Machine-learning estimates, not calculations

Formula  Method  Remark  Work of separation [J/m²]
Pnma NiGe(001) on Fm-3m ScB12(100)  surrogate r2SCAN+rVV10  -  2.5
Mo(110) grown on ZrSi(001)  surrogate r2SCAN+rVV10  -  4
La2BiO2(101) grown on MoSi2(101)  surrogate r2SCAN+rVV10  -  1.5
HoHg(100) grown on RbAlF4(100)  surrogate r2SCAN+rVV10  this method failed a lab check: work of separation  1
Pt(100) grown on TiSb2(101)  surrogate r2SCAN+rVV10  -  3.9
LaZn(100) grown on PtSn(10-11)  surrogate r2SCAN+rVV10  -  3.2
TaMoN(001) grown on Nb6C5(11-1)  surrogate r2SCAN+rVV10  -  2.6
YPt3(110) grown on Na2S5(110)  surrogate r2SCAN+rVV10  this method failed a lab check: work of separation  1.7
HfSi2(010) grown on Ta2B(101)  surrogate r2SCAN+rVV10  -  4.8
NbP(103) grown on SnTe(100)  surrogate r2SCAN+rVV10  this method failed a lab check: work of separation  0.9
Li2S(110) grown on VFeSb(110)  surrogate r2SCAN+rVV10  -  1.5
P4mm BaTiO3(100) on R-3m KHoS2(0001)  surrogate r2SCAN+rVV10  -  0.6
P4/mbm Ta3B2(110) on P6222 CrSi2(10-10)  surrogate r2SCAN+rVV10  this method failed a lab check: work of separation  4.7
NbSe2(0001) grown on Mo2GaC(10-12)  surrogate r2SCAN+rVV10  -  1.6
Y(0001) on TiN(110) (rock salt structure)  surrogate r2SCAN+rVV10  this method has passed no lab check, and failed one on pairs that react  3.7
β-Co(111) grown on PtTe2(0001)  surrogate r2SCAN+rVV10  -  1.8
R-3m B13C2(01-12) on Fm-3m Ir(100)  surrogate r2SCAN+rVV10  -  5.6
SrTl(111) grown on CaSc2O4(001)  surrogate r2SCAN+rVV10  this method failed a lab check: work of separation  0.9
NbGe2(0001) grown on BaSe3(100)  surrogate r2SCAN+rVV10  this method failed a lab check: work of separation  1.6
P42/mnm MgH2(110) on Fm-3m KCl(100)  surrogate r2SCAN+rVV10  -  0.3
Ag3PS4(010) grown on Li3N(11-20)  surrogate r2SCAN+rVV10  -  1.4
Mn2Au(001) grown on BaSnO3(100)  surrogate r2SCAN+rVV10  this method failed a lab check: work of separation  2.4
Ta2N(11-2-1) grown on TaSb2(10-1)  surrogate r2SCAN+rVV10  -  2.2
body-centered cubic W(100) grown on BaSe(100)  surrogate r2SCAN+rVV10  this method failed a lab check: work of separation  1.3
SnO2(100) (rutile type)/V(110) interface  surrogate r2SCAN+rVV10  this method failed a lab check: a work of adhesion's change between two substrates  5.2
I4/mcm Fe2B(101) on Fm-3m PaAs(100)  surrogate r2SCAN+rVV10  -  3.4
K2PtCl6(111) grown on ScVO4(100)  surrogate r2SCAN+rVV10  -  0.5
Ti2C(110) grown on NaO(10-10)  surrogate r2SCAN+rVV10  this method failed a lab check: work of separation  3.3
Fm-3m BaF2(110) on Fm-3m NaF(100)  surrogate r2SCAN+rVV10  -  0.4
BN(110) (zinc blende structure)/Sr(111) interface  surrogate r2SCAN+rVV10  this method failed its lab check  1.4
Fm-3m InTe(111) on I4/mmm WSi2(110)  surrogate r2SCAN+rVV10  -  1.9
I4/mmm WSi2(101) on P6/mmm YCo5(11-21)  surrogate r2SCAN+rVV10  -  4.1